Estimates for ideal, clean interfaces

orthorhombic BaPd(010) with a tetragonal iron platinum (001) overlayer; ML-r²SCAN+rVV10; work of separation W_sep 1.94 J m⁻²
P63/mcm Ti5Si3(10-10) on P63/mmc Zn(10-10); ML-r²SCAN+rVV10; work of separation W_sep 3.3 J m⁻²
tetragonal AlInP2(100) [zincblende (110)] with a tetragonal Ba2ZrO4(001) overlayer; ML-r²SCAN+rVV10; work of separation W_sep 0.83 J m⁻²
bcc chromium(100) with an orthorhombic platinum digermanide (101) overlayer; ML-r²SCAN+rVV10; work of separation W_sep 2.81 J m⁻²
rhombohedral neodymium aluminate (01-12) with a cubic ruthenium aluminide (100) overlayer; ML-r²SCAN+rVV10 (remark: this method failed a lab check: work of separation); work of separation W_sep 1.88 J m⁻²
orthorhombic YGe(010) with a cubic LaNi2(111) overlayer; ML-r²SCAN+rVV10; work of separation W_sep 2.01 J m⁻²
hexagonal Nb2AlC(0001) with an orthorhombic ruthenium diboride (100) overlayer; ML-r²SCAN+rVV10; work of separation W_sep 5.08 J m⁻²
R-3m CdCl2(0001) on Pnma YAlO3(110); ML-r²SCAN+rVV10; work of separation W_sep 0.35 J m⁻²
CsCl-type YAg(110) with an orthorhombic copper monotelluride (001) overlayer; ML-r²SCAN+rVV10; work of separation W_sep 1.42 J m⁻²
tetragonal dimolybdenum nitride (001) with a L12 NbRh3(100) overlayer; ML-r²SCAN+rVV10; work of separation W_sep 4.1 J m⁻²
α-V3S(101) with a tetragonal CuAu(101) overlayer; ML-r²SCAN+rVV10; work of separation W_sep 2.78 J m⁻²
cubic gallium phosphide (100) with a CsCl-type TbMg(110) overlayer; ML-r²SCAN+rVV10 (remark: this method failed a lab check: work of separation); work of separation W_sep 2.41 J m⁻²